# Properties predicted by machine learning for materials that may not exist (not simulated directly)

| Formula | Symmetry | Case | Functional | Remark | Result |
|---|---|---|---|---|---|
| Mg2V2O7 (001) | C2/c | from the bulk band edges | ML-r²SCAN | - | ionization energy 7.83 eV |
| Tl2ErNpTe4 | P2/m | - | ML-HSE | 4f levels left out | predicted band gap 1.26 eV |
| Zr2Ta2P3 (51-1) | C2/m | - | ML-r²SCAN | - | work function 3.91 eV |
| BaIrCuGeSn (112) | P4/nmm | - | ML-RPBE | - | adsorption energy of O by RPBE -0.11 eV |